Surrogate-model predictions

## rhombohedral LaAlO3, Hf_i [+4]
ML-estimated r2SCAN results
migration enthalpy: 2.33 eV

## anatase TiO2, vacancy on the Ti site paired with a Fe interstitial
surrogate HSE06 results
binding energy at E_F = the host's own trapped hole's level: 1.27 eV